Q: What does ML-DFT-r2SCAN give for the (0001) surface of Rh2FeMg (space group P63/mmc, #194)?
A: The work function Φ is 3.5 eV.

Q: What does ML-DFT-r2SCAN give for the (10-14) surface of Zr3Y2N4 (space group P-3m1, #164)?
A: The work function Φ is 2.6 eV.